Estimates, from a fitted model

# ML-estimated band gap energy [electronvolts]; ML-estimated enthalpy of formation ΔH_f [eV/atom]
CdYbSiAs3 = 1.0 -0.59
LaTbCr2Se6 = 0.56 -1.4
OsLi2O3 = 0.08 -1.7
GeNb0.8V3.2S8 = 0.29 -1.0
BiNaSO = 1.5 -1.1
AgZnAsO4 = 3.0 -1.4
ZnAs4S7 = 2.2 -0.29
Ba1.84Sr0.16V2ZnO8 = 3.4 -2.8
LiRb4Te3HgCl13 = 2.6 -1.4
Mo3Pd2O8 = 1.0 -1.5
Zn0.8Hg0.2S = 2.5 -0.9
Mg5Si3 = 0.8 -0.21
Al0.06Ga0.94N = 3.4 -0.77
B1.99Bi0.01Pb2S5 = 2.2 -0.52
CsGeBS4 = 3.3 -0.8
Cs3In1.74Sc0.26Cl9 = 4.6 -1.9
Ge2S6Sr2TeZn = 2.6 -1.2
NaPC = 3.0 0.11
Ag2GaInS4 = 2.2 -0.58
ScTlSe1.88S0.12 = 1.0 -1.4
CaLaF0.1Br0.9O2 = 5.3 -3.4
Ta1.4V0.6MnSe2S4 = 0.77 -1.0
CdSe0.99Te0.01 = 1.7 -0.73
CdCs2Se2 = 3.1 -1.2